Within ML-r2SCAN+rVV10 with HSE06 band edges, BaSnF6(10-10)/4H SiC(11-20) is found to have a valence offset (film less substrate) of -5.23 eV. LaP(100)/WSe2(0001) was studied in ML-r2SCAN+rVV10 with HSE06 band edges, where its valence offset (film less substrate) equals 0.93 eV. Fm-3m Mg2Si(111) on P-4m2 InGaAs2(001) [zincblende (100)] was studied in ML-r2SCAN+rVV10 with HSE06 band edges, where its valence offset (film less substrate) equals 0.07 eV. Within ML-r2SCAN+rVV10 with HSE06 band edges, Fm-3m Li2S(110) on I41/amd GdVO4(110) (remark: 4f levels left out) is found to have a valence offset (film less substrate) of 2.54 eV. Within ML-r2SCAN+rVV10 with HSE06 band edges, CuGaS2(103)/AlSb(110) is found to have a valence offset (film less substrate) of -0.48 eV. hexagonal GaN(10-10)/ZrS3(001) was studied in ML-r2SCAN+rVV10 with HSE06 band edges, where its valence offset (film less substrate) equals 0.56 eV. Fm-3m BaF2(111) on Fd-3m Si(100), fit 2 was studied in ML-r2SCAN+rVV10 with HSE06 band edges, where its valence offset (film less substrate) equals -5.63 eV. CsGeI3(11-20)/Na2O(110), lattice match 2 was studied in ML-r2SCAN+rVV10 with HSE06 band edges, where its valence offset (film less substrate) equals 0.74 eV.